A fitted model's guesses for materials that may not exist.

As$_{4}$Ga$_{3}$HgInS (space group R3m) was studied in ML-HSE06, where its clamped-ion dielectric permittivity ε(∞) equals 10.

gallium(III) sulfide (space group I4$_{1}$md) was studied in ML-HSE06, where its clamped-ion dielectric permittivity ε(∞) equals 4.6.